Crystal, Method, Barrier height Φ_Bn [eV]
GaPO4(01−12) with a Rh(001) overlayer, ML-r2SCAN+rVV10 with HSE06 band edges, 2.71
PbWO4(101) with a Zn(0001) overlayer, ML-r2SCAN+rVV10 with HSE06 band edges, 1.79
Ti-ended PbTiO3(100) with a CoAl(110) overlayer, ML-r2SCAN+rVV10 with HSE06 band edges, 0.62
4H-type SiC(10−10) with a NiAl(110) overlayer, ML-r2SCAN+rVV10 with HSE06 band edges, 1.68
Sr2TiO4(001) with a Zn(0001) overlayer, ML-r2SCAN+rVV10 with HSE06 band edges, 0.60
diamond-type C(110) with a Nb(110) overlayer, ML-r2SCAN+rVV10 with HSE06 band edges, 4.21
Ru(0001) on NaF(001) (rock salt structure), ML-r2SCAN+rVV10 with HSE06 band edges, 4.35
MgSiN2(010) with an Ir(001) overlayer, ML-r2SCAN+rVV10 with HSE06 band edges, 3.26
YPO4(100) with a CuPd(110) overlayer, ML-r2SCAN+rVV10 with HSE06 band edges, 4.00
V(110) on Zr-ended SrZrO3(101) (orthorhombic perovskite structure), ML-r2SCAN+rVV10 with HSE06 band edges, 1.25
Ta2O5(111) with a NiAl(110) overlayer, ML-r2SCAN+rVV10 with HSE06 band edges, 0.85
LaScO3(001) with an Au(111) overlayer, ML-r2SCAN+rVV10 with HSE06 band edges, 3.26